{"compound": "RbPrS2", "space_group": "R-3m", "method": "ML-hybrid DFT (HSE06)", "static dielectric constant": 12.0}
{"compound": "Ba3Mg4Ga6Te16", "space_group": "P1", "method": "ML-HSE06+D3", "static dielectric constant": 12.1}
{"compound": "La5Ti2BiSbO15", "space_group": "P-3c1", "method": "ML-r²SCAN+U, with HSE06's ε∞", "static dielectric constant": 40.9}
{"compound": "Y10C5S4N10O6", "space_group": "R-3m", "method": "ML-DFT (r2SCAN)", "static dielectric constant": 12.5}
{"compound": "SrAl4O7", "space_group": "C2/c", "method": "ML-r²SCANh", "static dielectric constant": 7.7}
{"compound": "Mn2CoTeO6", "space_group": "P1", "method": "ML-r²SCAN+U, with HSE06's ε∞", "static dielectric constant": 13.2}
{"compound": "Sm3AlO6", "space_group": "Cmc21", "method": "ML-DFT (r2SCAN)", "static dielectric constant": 13.7}
{"compound": "RbLuMo2O8", "space_group": "P-3", "method": "ML-r²SCAN and r²SCAN+rVV10", "static dielectric constant": 7.3}
{"compound": "NiV2O6", "space_group": "C2/m", "method": "ML-r²SCAN+U", "static dielectric constant": 15.7}
{"compound": "PmScO3", "space_group": "Pnma", "method": "ML-DFT (r2SCAN)", "static dielectric constant": 25.1}
{"compound": "YAlCTe", "space_group": "P41", "method": "ML-DFT (r2SCAN)", "static dielectric constant": 19.3}
{"compound": "TlCo(SO4)2", "space_group": "C2/m", "method": "ML-r²SCAN+U, with HSE06's ε∞", "static dielectric constant": 11.5}
{"compound": "La6MgMnIn2Se14", "space_group": "I-42m", "method": "ML-r²SCAN+rVV10 and HSE06", "static dielectric constant": 19.4}
{"compound": "Ba3FeSbO7", "space_group": "Cmcm", "method": "ML-r²SCAN+U and HSE06", "static dielectric constant": 19.1}
{"compound": "Li2PdAs2O7", "space_group": "Imma", "method": "ML-DFT (r2SCAN)", "static dielectric constant": 6.16}
{"compound": "Hf7SiO16", "space_group": "P1", "method": "ML-hybrid DFT (HSE06)", "static dielectric constant": 19.5}